Approximate values from a learned model.

Formula	Method	Energy per unit interface area [J m-2]
VPd2/InAs (100)	ML-r2SCAN meta-GGA	0.38
PdSn/AlN (000-1)	ML-r2SCAN meta-GGA	2.18
CaSi/InP (100)	ML-r2SCAN meta-GGA	-0.45
VNi3/GaAs (100)	ML-r2SCAN meta-GGA	1.01
ZrSi2/AlGaAs2 (001)	ML-r2SCAN meta-GGA	0.07
Ag3In/In2AsP (001)	ML-r2SCAN meta-GGA	0.62
Ca5Au3/CdZnTe2 (110)	ML-r2SCAN meta-GGA	-1.53
NbNi3/Si (110), with W segregated at the interface	ML-r2SCAN meta-GGA	0.27
Ni3Si/AlGaN2 (0001)	ML-r2SCAN meta-GGA	1.87
ErZn12/AlGaN2 (10-10)	ML-r2SCAN meta-GGA	1.29
Ti3SiC2/3C-SiC (100)	ML-r2SCAN meta-GGA	0.94
WIr/ZnO (10-10)	ML-r2SCAN meta-GGA	2.21
Nb/CdS (0001)	ML-r2SCAN meta-GGA	-0.59
Hf2Pd/AlGaAs2 (110)	ML-r2SCAN meta-GGA	0.45
Rh on diamond(110)	ML-r2SCAN meta-GGA	3.81
VPd2 on Ga2AsSb(001)	ML-r2SCAN meta-GGA	0.11
Y5Si3/O-terminated diamond (110)	ML-r2SCAN meta-GGA	-3.76
FePt/AlGaAs2 (110)	ML-r2SCAN meta-GGA	1.05
TiRu on F-terminated diamond(111)	ML-r2SCAN meta-GGA	-3.84
Sr5Ge3/c-BN (001)	ML-r2SCAN meta-GGA	3.65
TaRu/CdS (000-1)	ML-r2SCAN meta-GGA	0.15
Au5Sn/ZnO (0001)	ML-r2SCAN meta-GGA	0.51
La2Ni3 on In2AsP(110)	ML-r2SCAN meta-GGA	-2.01
Co2P/diamond (110)	ML-r2SCAN meta-GGA	4.05